Learned estimates of DFT results for real and hypothetical materials:

ML-r2SCAN meta-GGA predicts that Al1 O6 Sb1 Te1 in P1̄ has a clamped-ion permittivity ε_∞ computed with the r2SCAN functional of 4.08. ML-r²SCAN+rVV10 with HSE06 band edges predicts that fcc Cu(100) on a rhombohedral CsICl₂(011̄2) substrate (remark: this method failed a lab check) has an n-type barrier height of 1.67 eV. ML-HSE06 hybrid DFT predicts that Ag4 Cu3 Nb1 O15 Sr6 in P1̄ has a formation enthalpy of -1.71 eV atom⁻¹. ML-r²SCAN+rVV10 predicts that the (112) surface of GaInSb2 in P-4m2 (from the bulk band edges) has an E_vac − E_VBM of 4.63 eV. an ML model of the study of adsorption in HSE06 (starting from r²SCAN's structures) gives Al1 Ni1 Ru1 Ti1(100) in F4̄3m an E_ad of O using HSE06 of -1.92 eV. ML-r²SCAN+rVV10 with HSE06 band edges gives the monolayer HfS₂/Mg(0001) interface (remark: this method failed a lab check) an n-type barrier height of 0.26 eV. ML-r²SCAN with HSE06 band edges predicts that a H interstitial (Hᵢ) in Ca1 F2 in Pnma (optimal growth conditions for forming the defect) (remark: further charges may be stable) has a formation energy with the Fermi level at midgap of 2.07 eV. ML-r2SCAN meta-GGA gives the (131) surface of TiNb2Si3 in C2/m a specific surface energy of 1.83 J m-2.